These calculated values have been blurred a little, so none is exact

compound, symmetry, system, functional, remark, result
monoclinic HfO2, P21/c, Ba on Hf's site next to Nb on Hf's site, approximate HSE06, -, ε(2-/3-) − Ev 5.09 eV
HfZrO4, Pc, "La on Zr's site next to Ti on Hf's site, an ordered alloy", approximate HSE06, -, ε(1-/2-) − Ev 4.21 eV
baddeleyite (zirconium(IV) oxide), -, (Cl(O)–Nb(Zr)) defect complex, approximate HSE06, -, ε(4+/2+) − Ev 0.69 eV
wurtzite aluminium nitride, -, (Be(Al)–Li(Al)) defect complex, approximate HSE06, -, ε(1-/2-) − Ev 1.51 eV
monoclinic indium gallium zinc oxide, P2/m, "(W(In)–Zn(Ga)) defect complex, ordered mixed crystal", approximate HSE06, -, ε(1+/0) − Ev 2.84 eV
alpha-quartz silicon(IV) oxide, -, (C(Si)–Cu(i)) defect complex, approximate HSE06, the host may rearrange around C_Si–Cu_i(-1); C_Si–Cu_i can rearrange into a lower defect, ε(0/1-) − Ev 4.84 eV
wurtzite ZnO, P63mc, Cu on Zn's site next to N on O's site, approximate HSE06, -, ε(3+/2+) − Ev 0.95 eV
sapphire (aluminum(III) oxide), -, (Ca(Al)–Cu(i)) defect complex, approximate HSE06, -, ε(2+/1+) − Ev 1.36 eV
2H-tungsten(IV) selenide, -, (V(W)–H(i)) defect complex, approximate HSE06, -, ε(1-/2-) − Ev 0.69 eV
wurtzite beryllium monoxide, P6_3mc, (F(O)–H(i)) defect complex, approximate HSE06, -, ε(2+/0) − Ev 4.33 eV
4H-carborundum, -, (B(C)–F(i)) defect complex, approximate HSE06, -, ε(0/2-) − Ev 2.15 eV
elemental silicon-I, -, (B(Si)–Mn(i)) defect complex, approximate HSE06, at or just beyond a band edge in HSE06, ε(0/1-) − Ev 0.97 eV
cubic scandium sesquioxide, -, (Zr(Sc)–V(O)) defect complex, approximate HSE06, -, ε(3+/2+) − Ev 3.38 eV
anatase titanium(IV) oxide, I4_1/amd, (Al(Ti)–Mg(Ti)) defect complex, approximate HSE06, the host may rearrange around Al_Ti–Mg_Ti(+1); a lower state of Al_Ti–Mg_Ti(+1) may be missing; the host may rearrange around Al_Ti–Mg_Ti(0), ε(1+/0) − Ev 0.88 eV
zinc-blende InP, F-43m, C on P's site next to Mg on In's site, approximate HSE06, the host may rearrange around C_P–Mg_In(+2), ε(2+/1-) − Ev -0.03 eV
wurtzite gallium mononitride, P6_3mc, (Fe(Ga)–P(N)) defect complex, approximate HSE06, -, ε(1+/0) − Ev 0.87 eV
cubic diamond (carbon), -, (S(C)–V(C)) defect complex, approximate HSE06, -, ε(1-/2-) − Ev 4.62 eV
MgO, Fm-3m, Ga on Mg's site next to a vacancy of Mg, approximate HSE06, -, ε(2+/1+) − Ev 0.15 eV
c-boron nitride, -, (Si(B)–V(B)) defect complex, approximate HSE06, -, ε(0/1-) − Ev 1.75 eV
rhombohedral lanthanum aluminium oxide, R-3c, (Si(Al)–V(O)) defect complex, approximate HSE06, -, ε(3+/2+) − Ev 3.03 eV
C-type yttrium sesquioxide, -, (Al(Y)–N(O)) defect complex, approximate HSE06, -, ε(3+/2+) − Ev 1.73 eV
beta-Ga2O3, C2/m, F on O's site next to Fe on Ga's site, approximate HSE06, -, ε(1+/0) − Ev 2.75 eV
diamond-cubic Ge, Fd-3m, Ga on Ge's site next to In on Ge's site, approximate HSE06, -, ε(1-/2-) − Ev 0.13 eV
zinc-blende ZnS, F-43m, S vacancy, approximate HSE06, -, ε(0/1-) − Ev 2.77 eV
2H-MoS2, P63/mmc, W on Mo's site next to a vacancy of S, approximate HSE06, -, ε(0/1-) − Ev 1.13 eV
zinc-blende ZnTe, -, (Al(Zn)–V(Zn)) defect complex, approximate HSE06, -, ε(0/1-) − Ev -0.11 eV
beta-trisilicon tetranitride, -, (Si(N)–O(i)) defect complex, approximate HSE06, Si_N–O_i(+3) can rearrange into a lower defect; the host may rearrange around Si_N–O_i(+3); Si_N–O_i(+1) can rearrange into a lower defect; the host may rearrange around Si_N–O_i(+1); Si_N–O_i can rearrange into a lower defect, ε(3+/1+) − Ev 1.08 eV
2H-tungsten(IV) sulfide, -, (O(S)–H(i)) defect complex, approximate HSE06, at or just beyond a band edge in HSE06, ε(0/1-) − Ev 1.82 eV
hexagonal lanthanum sesquioxide, -, (N(O)–H(i)) defect complex, approximate HSE06, N_O–H_i(+5) may not be converged; the host may rearrange around N_O–H_i(+2), ε(5+/2+) − Ev 1.54 eV